To the reader: each result here is what a machine-learned model estimates the named functional would give, not a calculation or measurement. Some random noise has been added.

The surrogate HSE06 number for the association energy (> 0 is attractive) for neutral pair from neutral constituents of the complex formed by Hf replacing Zr and N replacing O (Hf_{Zr}–N_{O}) in monoclinic ZrO2 (P2_1/c, #14) is 0.1 eV.
For the Mg_Sc-Taᵢ complex in cubic Sc₂O₃, we find the surrogate HSE06 binding energy (positive if they attract) (between neutral defects) to be 4.9 eV.
For a tin-for-zinc substitution complexed with nitrogen in an interstitial position in ZnO (zinc monoxide), surrogate HSE06 gives the E_bind (neutral defects, positive = bound) as about 2.3 eV.
The surrogate HSE06 data give the binding energy (positive if they attract) (between neutral defects) for a Ru atom occupying a La lattice site paired with a Ti atom occupying a La lattice site (Ru_La–Ti_La) in rhombohedral LaAlO3 (#167) as 1.1 eV.
[surrogate HSE06] The pair binding energy (neutral pair from neutral constituents, positive means attraction) for S at an interstitial site complexed with a Fe substitutional on Y (Sᵢ–Fe_Y) in C-type yttrium oxide is about 2.1 eV.
Entry for the Te_Sb–Pd_i complex in GaSb: surrogate HSE06 complex binding energy (energy released on pairing) for neutral pair from neutral constituents = about 0.4 eV.
For the Li–H complex (Liᵢ–H(O)) in B1 MgO, we find the surrogate HSE06 complex binding energy (positive if bound) for neutral defects to be about 2.75 eV.
Here the Eb (energy released on pairing) for neutral pair from neutral constituents for a Pt–Zn defect pair (Pt_i–Zn_i) in rutile TiO2 is given by surrogate HSE06 as about -0.4 eV.
Note that the surrogate HSE06 binding energy of the complex (neutral pair from neutral constituents, positive = bound) for a nearest-neighbor W_i–Pd_i pair in GaN (gallium mononitride) is 2.83 eV.
